Estimates, from a fitted model

For each compound: ML-estimated thermal conductivity [W m⁻¹ K⁻¹]; ML-estimated formation enthalpy [eV/atom]; ML-estimated Debye temperature Θ_D [K]; ML-estimated incompressibility [GPa]; ML-estimated H_V [gigapascals]
CsGd(WO4)2 2.52 -2.7 282 88 4.43
Ta2S3 4.79 -1.2 306 119 7.2
Dy3H3N4 4.86 -1.2 365 101 6.7
Al3P3N8 20.5 -1.0 944 224 25.0
NaGdSe2 [R-3m] 2.21 -1.9 235 39.8 1.59
OsF4 (osmium fluoride) 3.14 -1.7 223 28.2 3.48
As3S2 1.84 -0.14 166 11.3 0.72
Sc(LuIn)6 18.0 -0.52 186 65 1.60
Tb2Sn2Te7 (terbium tin telluride) 0.63 -0.8 171 34.3 1.81
Ni0.31Cu0.69Co2S4 (nickel copper cobalt sulfide) 4.74 -0.51 374 117 5.3
ZnGa2Se2O2 3.48 -1.4 303 63 4.67
LuP2Pd4 9.6 -0.9 251 155 5.3
KBi(MoO4)2 [C2/c] 1.46 -1.9 271 55 3.14
BaSiAs2 2.74 -0.77 233 47.5 4.52
NdTlS2 (neodymium thallium sulfide) 1.23 -1.7 204 44.1 1.63
NbNiTe (niobium nickel telluride) 6.8 -0.36 245 100 4.30
YbPr2BrO4 2.71 -3.5 303 86 5.9
Ir0.25W0.75O2 (iridium tungsten oxide) 6.4 -1.8 421 250 11.6
Ho2Zr2Ir4O13F4 2.97 -2.4 338 157 8.2
Zr0.952Ti0.168Ir0.98Sb0.9 (zirconium titanium iridium antimonide) 6.0 -1.0 293 156 8.0
HoSr2CrO6 (holmium strontium chromium oxide) 2.38 -3.0 430 135 9.0
P2Au [P21/c] 2.72 -0.13 285 93 5.1
Ca6SiO8 5.2 -3.4 622 118 7.5
Pt0.97Hf0.03Se2 (platinum hafnium selenide) [P-3m1] 3.99 -0.40 203 48.9 1.55